Estimated by a model fitted to DFT

[estimated HSE06] HfO2 in Pca21, Cu_Hf-Na_Hf pair: fixed-charge binding energy for Cu_Hf(0) + Na_Hf(0) → Cu_Hf–Na_Hf(0) = 1.42 eV
[ML-estimated HSE06] CuAu-I ordered InGaAs2 in P-4m2, Br_As-F_As pair, an ordered alloy: association energy for Br_As(+2) + F_As(0) → Br_As–F_As(+2) = 0.6 eV